# A fitted model's guesses for materials that may not exist

Within ML-r2SCAN meta-GGA, Ga3Zr on amorphous Al2O3 (remark: a learned potential made the glass) is found to have an unrelaxed work of adhesion of 0.84 J/m².
a crystalline HfAlN₂ electrode on a-ZrO₂ was studied in ML-r2SCAN meta-GGA (remark: a learned potential made the glass), where its unrelaxed work of adhesion equals 3.55 J/m².
Within ML-r2SCAN meta-GGA, a Pd₃Tc electrode on a-Al₂O₃, interfacial oxygen 2 nm⁻² (remark: a learned potential made the glass) is found to have an unrelaxed work of adhesion of 1.67 J/m².
Within ML-r2SCAN meta-GGA, CrY on amorphous ZrO2 (remark: a learned potential made the glass) is found to have an unrelaxed work of adhesion of 4.21 J/m².
Within ML-r2SCAN meta-GGA, largely disordered Al3Pt on amorphous Al2O3 (remark: a learned potential made the glass) is found to have an unrelaxed work of adhesion of 2.14 J/m².
Within ML-r2SCAN meta-GGA, a Cd₃Ta electrode on a-Al₂O₃ (remark: a learned potential made the glass) is found to have an unrelaxed work of adhesion of 0.67 J/m².
a gallium electrode on a-HfSiO₄ was studied in ML-r2SCAN meta-GGA (remark: a learned potential made the glass), where its unrelaxed work of adhesion equals 0.41 J/m².
Within ML-r2SCAN meta-GGA, a crystalline Rh₃MnC₄ electrode on a-SiO₂ (remark: a learned potential made the glass) is found to have an unrelaxed work of adhesion of 0.60 J/m².
Within ML-r2SCAN meta-GGA, crystalline W3MoC4 on amorphous Al2O3 (remark: a learned potential made the glass) is found to have an unrelaxed work of adhesion of 1.04 J/m².
Within ML-r2SCAN meta-GGA, a Hf₃Ca electrode on a-ZrO₂ (remark: a learned potential made the glass) is found to have an unrelaxed work of adhesion of 3.55 J/m².
a crystalline NbTaN₂ electrode on a-ZrO₂ was studied in ML-r2SCAN meta-GGA (remark: a learned potential made the glass), where its unrelaxed work of adhesion equals 2.14 J/m².
Within ML-r2SCAN meta-GGA, a crystalline Pd₃Hf electrode on a-HfO₂ (remark: a learned potential made the glass) is found to have an unrelaxed work of adhesion of 2.82 J/m².
Within ML-r2SCAN meta-GGA, a Rh₃W electrode on a-HfO₂, interfacial oxygen 7 nm⁻² (remark: a learned potential made the glass) is found to have an unrelaxed work of adhesion of 2.36 J/m².
Within ML-r2SCAN meta-GGA, a largely disordered CrHf electrode on a-HfO₂, interfacial oxygen 7 nm⁻² (remark: a learned potential made the glass) is found to have an unrelaxed work of adhesion of 3.48 J/m².
Within ML-r2SCAN meta-GGA, a ZrTi electrode on a-HfO₂ (remark: a learned potential made the glass) is found to have an unrelaxed work of adhesion of 4.01 J/m².
Mg3Zr on amorphous HfO2 was studied in ML-r2SCAN meta-GGA (remark: a learned potential made the glass), where its unrelaxed work of adhesion equals 1.94 J/m².